Rough figures, taken from calculations and perturbed at random.

The approximate r2SCAN meta-GGA functional places the energy relative to the main interface site (in place of Ge, in the first atomic layer of Ge) for substitutional In on Ge or Si sites at the Ge/Si(110) interface (1.59×10¹⁴/cm²) at 0.09 eV.
Evaluating the energy relative to the main interface site (as an interstitial, in the interior of Si) for O_i at the Si0.5Ge0.5/Si(111) heterointerface (1.95×10¹⁴/cm²) (remark: the alloy is an ordered stand-in) with approximate r2SCAN meta-GGA gives 0.29 eV.
The approximate r2SCAN meta-GGA functional places the energy relative to the main interface site (as an interstitial, in the interior of In0.5Al0.5P) for an interstitial copper atom at the interface of In0.5Al0.5P grown on (001)-oriented In0.5Ga0.5P (1.55×10¹⁴/cm²) at about 0.0 eV.
Result for Be in place of Ge or Si at the interface of Ge on Si(001) (1.69×10¹⁴ per cm²), approximate HSE06 hybrid DFT level, energy relative to the main interface site (in place of Si, in the interior of Si): about 1.19 eV.
The approximate HSE06 hybrid DFT result for the energy relative to the main interface site (in place of Ga, in the interior of Al0.25Ga0.75As) of Ge_Al or Ge_Ga at the Al0.25Ga0.75As/GaAs(001) interface (1.56×10¹⁴/cm²) is about 0.01 eV.
This section concerns an interfacial Sn impurity occupying the Al, Ga or In site in the In0.5Al0.5As-on-In0.5Ga0.5As(001) heterostructure (1.44×10¹⁴/cm²), whose energy relative to the main interface site (in place of Al, in the interior of In0.5Al0.5As) in approximate r2SCAN meta-GGA is about 0.14 eV.
Approximate r2SCAN meta-GGA puts the energy relative to the main interface site (in place of Ge, in the interior of Si0.75Ge0.25) for Pb substituting for Ge or Si at the Si/Si0.75Ge0.25(001) interface (1.66×10¹⁴/cm²) (remark: the alloy is an ordered stand-in) at about 0.1 eV.
The approximate r2SCAN meta-GGA prediction for the energy relative to the main interface site (in place of In, in the second atomic layer of In0.25Ga0.75N) of Zn_Ga or Zn_In at the In0.25Ga0.75N/GaN(0001) interface (2.85×10¹⁴/cm²) is 0.02 eV.
The approximate r2SCAN meta-GGA result for the energy relative to the main interface site (in place of Si, in the fifth atomic layer of Si) of P in place of Ge or Si at the interface of Ge on Si(110) (1.59×10¹⁴ per cm²) is about -0.05 eV.
Our approximate r2SCAN meta-GGA estimate of the energy relative to the main interface site (in place of Si, in the second atomic layer of Si) for GaP on Si(001) with As incorporated on Si sites at the interface (1.69×10¹⁴/cm²) is 0.0 eV.
Approximate r2SCAN meta-GGA predicts the energy relative to the main interface site (in place of Ga, in the first atomic layer of In0.5Ga0.5P) for Ge_Ga or Ge_In at the In0.5Ga0.5P/GaAs(001) interface (1.56×10¹⁴/cm²) to be about 0.07 eV.
Using approximate HSE06 hybrid DFT, we find that the energy relative to the main interface site (in place of Ge, in the second atomic layer of Ge) for Sb in place of Ge or Si at the interface of Ge on Si(110) (1.59×10¹⁴ per cm²) is 0.0 eV.
Density functional theory with approximate HSE06 hybrid DFT puts the energy relative to the main interface site (in place of N, in the fourth atomic layer of GaN) for interfacial N-site Sb in the AlN/GaN(0001) heterostructure (2.85×10¹⁴/cm²) at -0.03 eV.
The approximate r2SCAN meta-GGA value of the energy relative to the main interface site (in place of As, in the first atomic layer of Al0.25Ga0.75As) for interfacial As-site N in the Al0.25Ga0.75As/GaAs(001) heterostructure (1.56×10¹⁴/cm²) is about 0.0 eV.
Turning to C_As or C_P at the In0.5Ga0.5As/InP(001) interface (1.43×10¹⁴/cm²), the approximate r2SCAN meta-GGA energy relative to the main interface site (in place of P, in the sixth atomic layer of InP) amounts to about 0.19 eV.
The energy relative to the main interface site (in place of Ge, in the first atomic layer of Ge) for Cu_i at the GaAs/Ge(001) heterointerface (1.55×10¹⁴/cm²) (remark: another sort of site lies lower), according to approximate r2SCAN meta-GGA, is -0.7 eV.
We report the approximate r2SCAN meta-GGA energy relative to the main interface site (in place of Ga, in the interior of GaAs) for Cd in place of Al or Ga at the interface of Al0.25Ga0.75As on GaAs(001) (1.56×10¹⁴ per cm²) as about -0.1 eV.
